Estimates, from a fitted model

Columns: ML-estimated highest optical mode frequency [cm^-1]; ML-estimated polycrystalline Young's modulus [GPa]; ML-estimated heat of formation [eV/atom]; ML-estimated Debye temperature [K]; ML-estimated average atomic volume [Å³]
Cd₂MgWO₆ = 800 170 -2.09 390 11.7
Rb9Al3Ga2Br24 = 384 14 -1.70 130 35
ZnPr₂RuO₆ = 662 140 -2.61 380 12.3
KGaVHO₅ = 1740 78 -2.14 400 12.8
Rb₂NaInF₆ = 503 57 -3.01 310 16.3
Co₄Bi₂O₉ = 743 130 -1.32 360 11.9
TlIF₄ = 542 21 -1.58 140 19.4
Ni₄O₃ = 549 170 -1.01 460 9.8
NiIn₂Se₄ = 265 45 -0.56 180 25
ZnBr₂O₆ = 880 38 -0.36 240 14.8
Na₅.₄Ag₀.₆Be₈O₁₁ = 1116 100 -2.50 570 10.8
TiFeBi₀.₇₁Eu₀.₂₉PbO₆ = 732 120 -2.13 330 12.7
InCu₂SbO₆ = 736 160 -1.38 430 11.5
YSbO₄ = 762 180 -2.70 470 12.6
Cs₂LiLuBr₆ = 216 24 -2.15 150 33
CaC2O2 = 1917 67 -1.66 410 12.6